1. K₆SH₄ (P4/mnc), (101) surface, from the bulk band edges: ML-HSE06 valence band maximum below the vacuum level 3.6 eV